Predictions of a model fitted to DFT for real and hypothetical materials (not first-principles results):

ML-RPBE predicts that the (001) surface of Cs2Te2H13C14N3 [P21/c] has an Ead of H using RPBE of 0.66 eV.

ML-r2SCAN predicts that a neutral Zn vacancy in Mg6Ir2Zn [P-3m1] (Zn-rich) has a formation energy of 0.45 eV.

ML-r2SCAN+rVV10 with HSE06 band edges predicts that the RbLaS2(10-14) (R-3m)/BiOCl(001) (P4/nmm) interface has a ΔEv (RbLaS2 relative to BiOCl) of 2.73 eV.

ML-r2SCAN predicts that Ca3Pd2O6 [C2/c, monoclinic] has a high-frequency dielectric constant ε∞ (r2SCAN) of 5.39.

ML-r2SCAN+rVV10 predicts that the La(111) (Fm-3m)/WC(10-10) (P-6m2) interface, coincidence cell 2 (remark: this method failed a lab check) has an ideal work of separation of 3.73 J/m^2.

ML-HSE06 predicts that Sr3ZnIn13Ag5 [R-3, rhombohedral] has an estimated band gap of 0.00 eV.

ML-r2SCAN predicts that BaSi3 on amorphous HfO2 with 4.5 O/nm² between them (remark: a learned potential made the glass; this method failed a lab check) has a Φm,eff of 3.58 eV.

ML-r2SCAN with HSE06 band edges gives a LaZn5/Si(111) Schottky contact (remark: this method failed a lab check) an electron barrier height of 0.41 eV.